# Neural-network predictions for possibly hypothetical materials

At the ML-r2SCAN level, Ca₂RhZn [Amm2, No. 38] shows an absorption cross section per unit volume of a small sphere in water from 400 to 700 nm of 23.9 μm²/μm³.
According to ML-r2SCAN, La₄Al₃ [R-3, No. 148] has a mean imaginary part of the interband dielectric function from 800 to 2500 nm of 46.6.
According to ML-r2SCAN, KLu₃O₄Br₂ [Amm2, No. 38] has a mean atomic volume of 19.4 Å³ per atom.
At the ML-r²SCAN+rVV10 and r²SCAN level, BaAg₂HfSe₄ [I222, No. 23] shows a single-crystal elastic constant C66 of 15.9 GPa.
According to ML-r2SCAN, V₁₄W [P4₂/mnm, No. 136] has a resistivity–mean free path product (ρλ) of 17.9 ×10⁻¹⁶ Ω m².
According to ML-r2SCAN, HgZnSeS [I2₁2₁2₁, No. 24] has a vibrational contribution to the free energy at 200 K of -6.2 meV per atom.
According to ML-r²SCAN+rVV10 and r²SCAN, SiGeS2O2 [Cmm2] has a hole Fröhlich coupling constant of 1.89.
At the ML-r²SCAN+rVV10 level, the Nb₂O₅(110)/AgMg(110) interface (remark: this method failed a lab check) shows a work of adhesion W_ad (at most 2γ_metal) of 1.24 J/m^2.